compound, theory, remark, interfacial cleavage energy [J/m^2]
CuPd(110) on CaWO4(001) (scheelite structure), ML-r2SCAN+rVV10, this method failed a lab check, 0.7